Machine-learning estimates, not calculations

At the surrogate hybrid DFT (HSE06) level, the complex formed by In on a lattice site and Zn on a lattice site (InSi–ZnSi) in Si shows a binding energy for neutral pair from neutral constituents (> 0 is attractive) of 1.47 eV.
At the ML-hybrid DFT (HSE06) level, the complex formed by a N atom occupying a C lattice site and Fe at an interstitial site (N$_{\mathrm{C}}$–Fe$_{\mathrm{i}}$) in 4H-SiC shows a binding energy for (N$_{\mathrm{C}}$-Fe$_{\mathrm{i}}$)$^{2+}$ from N$_{\mathrm{C}}^{+}$ + Fe$_{\mathrm{i}}^{+}$ (> 0 is attractive) of -0.51 eV.
According to ML-hybrid DFT (HSE06), the complex formed by a Ni atom occupying a B lattice site and a Re atom occupying a B lattice site (NiB–ReB) in c-BN has a binding energy for neutral pair from neutral constituents (> 0 is attractive) of 3.62 eV.
According to surrogate hybrid DFT (HSE06), Ta on Al's site next to Zr on Al's site in wurtzite AlN [P63mc] has a binding energy for (Ta$_{\mathrm{Al}}$-Zr$_{\mathrm{Al}}$)$^{-}$ from Ta$_{\mathrm{Al}}^{0}$ + Zr$_{\mathrm{Al}}^{-}$ (> 0 is attractive) of 1.57 eV.
According to ML-hybrid DFT (HSE06), the complex formed by an Al atom occupying a Ca lattice site and an O atom occupying a F lattice site (AlCa–OF) in fluorite CaF$_2$ has a binding energy for (Al$_{\mathrm{Ca}}$-O$_{\mathrm{F}}$)$^{2-}$ from Al$_{\mathrm{Ca}}^{-}$ + O$_{\mathrm{F}}^{-}$ (> 0 is attractive) of 0.15 eV.
According to ML-estimated hybrid DFT (HSE06), the complex formed by an Ag atom occupying a Ga lattice site and a Ti atom occupying a Ga lattice site (AgGa–TiGa) in beta-Ga$_2$O$_3$ [C2/m] has a binding energy for neutral pair from neutral constituents (> 0 is attractive) of 2.69 eV.
According to ML-predicted hybrid DFT (HSE06), the complex formed by a Cl atom occupying a S lattice site and a Sn atom occupying a Zn lattice site (ClS–SnZn) in cubic ZnS has a binding energy for neutral pair from neutral constituents (> 0 is attractive) of 0.69 eV.
According to surrogate hybrid DFT (HSE06), the complex formed by a Ge atom occupying a Si lattice site and a Sc atom occupying a Si lattice site (GeSi–ScSi) in quartz (SiO$_2$) [P3$_2$21] has a binding energy for Fermi level at the valence band maximum (> 0 is attractive) of 0.17 eV.
According to ML-hybrid DFT (HSE06), Ba on Zn's site next to a vacancy of O in InGaZnO4 [P2/m] (an ordered alloy) has a binding energy for (Ba$_{\mathrm{Zn}}$-V$_{\mathrm{O}}$)$^{0}$ from Ba$_{\mathrm{Zn}}^{0}$ + V$_{\mathrm{O}}^{0}$ (> 0 is attractive) of 0.67 eV.
According to estimated hybrid DFT (HSE06), the complex formed by a Ga atom occupying a Hf lattice site and a Ta atom occupying a Zr lattice site (GaHf–TaZr) in ordered Hf$_{0.5}$Zr$_{0.5}$O$_2$ [Pc] (ordered mixed crystal) has a binding energy for Fermi level in the middle of the gap (> 0 is attractive) of 0.35 eV.
At the estimated hybrid DFT (HSE06) level, Al on Si's site next to Mg on Si's site in HfSiO4 [I41/amd] shows a binding energy for (Al$_{\mathrm{Si}}$-Mg$_{\mathrm{Si}}$)$^{+}$ from Al$_{\mathrm{Si}}^{0}$ + Mg$_{\mathrm{Si}}^{+}$ (> 0 is attractive) of 0.77 eV.
According to ML-hybrid DFT (HSE06), the complex formed by an O atom occupying an As lattice site and Na at an interstitial site (O$_{\mathrm{As}}$–Na$_{\mathrm{i}}$) in cubic BAs [F-43m] has a binding energy for neutral pair from neutral constituents (> 0 is attractive) of 1.81 eV.
At the ML-estimated hybrid DFT (HSE06) level, interstitial N next to interstitial O in wurtzite GaN [P63mc] shows a binding energy for (N$_{\mathrm{i}}$-O$_{\mathrm{i}}$)$^{-}$ from N$_{\mathrm{i}}^{-}$ + O$_{\mathrm{i}}^{0}$ (> 0 is attractive) of 1.45 eV.
According to surrogate hybrid DFT (HSE06), the complex formed by a C atom occupying an O lattice site and a Sr atom occupying an Al lattice site (CO–SrAl) in θ-Al$_2$O$_3$ [C2/m] has a binding energy for (C$_{\mathrm{O}}$-Sr$_{\mathrm{Al}}$)$^{-}$ from C$_{\mathrm{O}}^{0}$ + Sr$_{\mathrm{Al}}^{-}$ (> 0 is attractive) of 0.16 eV.
According to ML-predicted hybrid DFT (HSE06), the complex formed by a Sb atom occupying a Ge lattice site and Ni at an interstitial site (Sb$_{\mathrm{Ge}}$–Ni$_{\mathrm{i}}$) in rutile GeO$_2$ [P4$_2$/mnm] has a binding energy for (Sb$_{\mathrm{Ge}}$-Ni$_{\mathrm{i}}$)$^{2+}$ from Sb$_{\mathrm{Ge}}^{+}$ + Ni$_{\mathrm{i}}^{+}$ (> 0 is attractive) of -0.48 eV.
According to estimated hybrid DFT (HSE06), the complex formed by a Cl atom occupying an As lattice site and a Te atom occupying an As lattice site (ClAs–TeAs) in AlAs has a binding energy for (Cl$_{\mathrm{As}}$-Te$_{\mathrm{As}}$)$^{+}$ from Cl$_{\mathrm{As}}^{0}$ + Te$_{\mathrm{As}}^{+}$ (> 0 is attractive) of 0.35 eV.